Estimates from a network trained on simulations for real and hypothetical materials (not calculations):

According to ML-r2SCAN, amorphous Ge-Se-Te-Sn (28 at.% Se, 17 at.% Te and 16 at.% Sn, balance Ge) (remark: a learned potential made the glass) has a static dielectric constant of 32.6.
According to ML-r2SCAN, amorphous Te51Hf23Mg22Al4 oxide (remark: a learned potential made the glass) has a static dielectric constant of 15.5.
According to ML-r2SCAN, amorphous HfZrON (28.9 at.% Hf, 5.1 at.% Zr, 62 at.% O and 4 at.% N) (remark: a learned potential made the glass) has a static dielectric constant of 20.8.
At the ML-r2SCAN level, amorphous SiBAlTeON (19.4 at.% Si, 12.9 at.% B, 4.9 at.% Al, 3.2 at.% Te, 34.5 at.% O and 25 at.% N) (remark: a learned potential made the glass) shows a static dielectric constant of 6.09.
According to ML-r2SCAN, amorphous LaTaON (20.9 at.% La, 15.7 at.% Ta, 48.8 at.% O and 14.6 at.% N) (remark: a learned potential made the glass) has a static dielectric constant of 23.3.
At the ML-r2SCAN level, amorphous tantalum silicon titanium magnesium oxide (Si/(Ta+Si+Ti+Mg) = 0.32, Ti/(Ta+Si+Ti+Mg) = 0.12, Mg/(Ta+Si+Ti+Mg) = 0.07) (remark: a learned potential made the glass) shows a static dielectric constant of 12.0.
At the ML-r2SCAN level, amorphous silicon tin boron oxide (Sn/(Si+Sn+B) = 0.37, B/(Si+Sn+B) = 0.12) (remark: a learned potential made the glass) shows a static dielectric constant of 6.76.
According to ML-r2SCAN, amorphous silicon boron phosphorus oxide (B/(Si+B+P) = 0.42, P/(Si+B+P) = 0.07) (remark: a learned potential made the glass) has a static dielectric constant of 3.70.
At the ML-r2SCAN level, amorphous Zr83W12B5 oxide (remark: a learned potential made the glass) shows a static dielectric constant of 21.1.
According to ML-r2SCAN, amorphous SiAlZrCaON (19.8 at.% Si, 14.1 at.% Al, 4.5 at.% Zr, 2.9 at.% Ca, 30.5 at.% O and 28.2 at.% N) (remark: a learned potential made the glass) has a static dielectric constant of 10.1.
At the ML-r2SCAN level, amorphous Ti46H24C21N9 at 2.464 g/cm³ (remark: a learned potential made the glass) shows a static dielectric constant of 16.3.
According to ML-r2SCAN, amorphous Se-In-Sb (19 at.% In and 7 at.% Sb, balance Se) (remark: a learned potential made the glass) has a static dielectric constant of 18.3.